- orthorhombic Cu4Bi3Te (space group Cmmm): ML-DFT (r2SCAN) electron-phonon resistivity at 300 K 24.3 micro-ohm cm